Note: every value here is a machine-learned estimate of the named method's result; none was calculated or measured. Some random noise has been added.

Entry for the dopant-decorated vacancy N2Ga2V in diamond cubic Si (Fd-3m): ML-estimated HSE06 total complex binding energy (summed formation energies of the neutral constituents minus that of the neutral cluster) = 6.96 eV.
This section concerns Pd at an interstitial site at the plane of contact between a-SiO2 and SiGe3(001) (remark: an idealized interface; a learned potential made the glass), whose segregation energy per dopant atom in ML-estimated r²SCAN is about -1.10 eV.
The ML-estimated HSE06 data give the E_bind for neutral pair from neutral constituents (positive = bound) for a H atom occupying a Te lattice site next to a F interstitial in zinc telluride (ZnTe) as 2.30 eV.
For the segregation energy (best interface site versus semiconductor bulk, negative values favour pile-up) for the S_Si substitutional defect placed at the NiGe (MnP type)-on-Si(111) interface (remark: an idealized interface), the ML-estimated r²SCAN value is about -1.40 eV.
What does ML-estimated r²SCAN give for the bulk-to-interface transfer energy (dopant energy at the best interface site minus that in the semiconductor) of an interface between a-Dy2O3 and SiGe(001) containing an interstitial Ru atom (remark: an idealized interface; a learned potential made the glass)? -0.16 eV.
If ML-estimated r²SCAN is used for a substitutional Ga atom at the junction of a-Tm0.7Al0.3O0.91N0.39 and SiGe3(001) (remark: an idealized interface; a learned potential made the glass), the resulting bulk-to-interface segregation energy is -0.1 eV.
According to ML-estimated HSE06, the binding energy (neutral pair from neutral constituents, positive = bound) for Au at the Si position adjacent to O at the Ge position in zincblende Si0.5Ge0.5 (an ordered alloy) equals 1.8 eV.
For the N interstitial located at the Si(110)/LaGa2 (relaxed from COD 8101139) boundary (remark: an idealized interface), the ML-estimated r²SCAN interfacial segregation energy (energy at the preferred interface site, taking the semiconductor interior as zero) is -2.5 eV.
For reference, the ML-estimated r²SCAN relaxed separation energy per unit area for an overlayer of Ti(0001) on HfC(001) with S at an areal density of 3.7 nm^-2 at the buried interface (remark: not checked against measurements) is 2.30 J m⁻².
Note on Cl on Ge's site next to interstitial Mn in diamond-cubic Ge (Fd-3m): pair binding energy for neutral defects (energy released on pairing) with ML-estimated HSE06 is 2.3 eV.
Note that the ML-estimated HSE06 binding energy (energy released when two neutral defects form a neutral pair) for 1L-WS2 with an added Ti atom on top of the layer sitting right next to Bi substituting for S is 1.7 eV.
Our ML-estimated HSE06 estimate of the pair binding energy (energy cost of separating the pair) for neutral pair from neutral constituents for an In atom occupying a Ge lattice site paired with an In atom occupying a Ge lattice site in zinc-blende Si0.5Ge0.5 (F-43m, No. 216, ordered alloy structure) is about 0.59 eV.
In the ML-estimated r2SCAN+rVV10 description of In(101) on N-ended tungsten carbide-type TaN(0001) with F at a coverage of 3/4 ML where the two meet (remark: this method has passed no lab check, and failed one on pairs that react), the relaxed separation work (lower of the values for leaving the impurity on the film or on the substrate) is 2.0 J m⁻².
